Estimated by a model fitted to DFT

[ML-predicted r²SCAN+rVV10] film of hexagonal nickel arsenide (10-10) on rhombohedral indium fluoride (01-12) (remark: this method failed a lab check: work of separation): separation work = 0.51 J m⁻²
[ML-predicted r²SCAN+rVV10] film of L12 ThRh3(110) on orthorhombic SrSn(001): separation work = 2.59 J m⁻²
[ML-predicted r²SCAN+rVV10] P63/mcm Nb5N6(0001) on Im-3m Mo(111): separation work = 3.02 J m⁻²
[ML-predicted r²SCAN+rVV10] La(111) on HfSi2(111) (C49 structure) (remark: this method has passed no lab check, and failed one on pairs that react): ideal work of separation (W_sep) = 2.94 J m⁻²